Formula, Space group, System, Theory, Remark, Result
Ta2CSe, R-3m, (0001) surface, ML-r2SCAN meta-GGA, -, work function Φ 4.98 eV
Fr2TcCl6, Fm-3m, "Cl migration by the vacancy mechanism, charge: 1, path: the easiest", ML-r2SCAN+rVV10 on a learned potential's paths, -, migration energy 0.77 eV
amorphous Si65C35 oxide, -, -, ML-r2SCAN+rVV10, a learned potential made the glass, E-modulus 49.8 GPa
Zn7CrCu8Si12(001) slab, Pm, -, ML-r2SCAN meta-GGA, -, surface energy γ 0.91 J/m2
"crystalline IrZrN2/amorphous HfO2, with 4.5 interfacial O atoms per nm²", -, -, ML-r2SCAN meta-GGA, a learned potential made the glass, W_sep (unrelaxed) 4.24 J/m2
Sr2AgHfS5, Cmc21, -, ML-HSE06 hybrid DFT, -, estimated energy band gap 0.00 eV
La4SnAsS2, P2/m, -, ML-r2SCAN+rVV10, -, E_f -1.90 eV per atom
Ca3CdON2, P-1, -, ML-r2SCAN meta-GGA, -, hole effective mass m_p* 1.79 m_0
Hf2Pd2Si, P4/mbm, -, ML-r2SCAN meta-GGA, -, estimated energy band gap 0.00 eV
KIn2SbS3, P-1, -, ML-r2SCAN meta-GGA, -, hole effective mass m_p* 0.76 m_0
Bi2Si2O7, C2/m, -, ML-r2SCAN meta-GGA, -, ion-clamped dielectric constant 3.99
SiP2O6F2, P-3m1, -, ML-r2SCAN and r2SCAN+rVV10, -, ion-clamped dielectric constant 2.37